These calculated values have been blurred a little, so none is exact.

Turning to a defect pair of a substitutional S impurity at the O site and the Zn vacancy in ZnO (zinc monoxide) (remark: S_O–v_Zn can rearrange into a lower defect), the approximate HSE06 metastable (+2/+1) CTL below the CBM amounts to 2.23 eV.
For the hydrogen interstitial at the interface between Al₀.₂₅Ga₀.₇₅N and the GaN(0001) substrate (2.85×10¹⁴ per cm²), the E_seg (relative to bulk GaN) at the approximate r2SCAN level of theory is -0.04 eV.
Applied to a Σ7(123) grain boundary in W with O at interstitial site 1 and Si substituted at the loose site, approximate r2SCAN gives the segregation energy per point defect as -1.58 eV.
In the case of a defect pair of a substitutional N impurity at the O site and a substitutional Si impurity at the Ga site in monoclinic InGaZnO₄ (indium gallium zinc oxide) (P2/m, monoclinic, an ordered alloy), the lowest calculated energy vs. the NN pair (charge 0, separation 5.03 Å) from approximate r2SCAN is 0.36 eV.
With the approximate r2SCAN+rVV10 functional, the work of separation for Pm-3m LaPd3(100) on Pm-3m Cu3Au(100) works out to 3.93 J/m^2.
In the approximate PBE0 description of the Si vacancy in zircon-type ZrSiO₄ (remark: the host may rearrange around v_Si(-1); v_Si can rearrange into a lower defect), the metastable (-1/-2) CTL above the VBM is 3.69 eV.
If you need the dopant energy difference (Si₀.₅Ge₀.₅ interior minus Ge interior) for Al in place of Ge or Si at the interface of Si0.5Ge0.5 on Ge(001) (1.55×10¹⁴ per cm²) (remark: the alloy is an ordered stand-in), approximate r2SCAN gives about 0.20 eV.
Density functional theory with approximate r2SCAN puts the segregation energy per point defect for the Ru (21-30) grain boundary with S at interstitial site 1 at about -2.93 eV.
Property: work of separation; system: P63/mmc Co(10-10) on Pnma ZrPtGe(100); approximate r2SCAN+rVV10 value: about 4.21 J/m^2.
